Output of a DFT surrogate for known or invented materials:

Calculations on HfNb2C3 (P-3m1, No. 164) with ML-r2SCAN yield a vibrational free energy (298 K) of 46 meV/atom.

With ML-r2SCAN+rVV10, we obtain for Cs3CeAc3S8 (R-3m, No. 166) a vibrational free energy (298 K) of -42 meV/atom.